Machine-learning estimates, not calculations

An Y dopant on a Hf site neighboring an In dopant on a Hf site in monoclinic HfO2 was studied in estimated HSE06 hybrid DFT, where its complex binding energy (positive if bound) for (In_{Hf}–Y_{Hf})^{2-} from In_{Hf}^{-} + Y_{Hf}^{-} equals -0.15 eV.
Within ML-HSE06 hybrid DFT, a C-site vacancy neighboring a Si-on-C antisite defect in 4H-SiC is found to have a complex binding energy (positive if bound) for (Si_{C}–V_{C})^{0} from Si_{C}^{0} + V_{C}^{0} of 1.21 eV.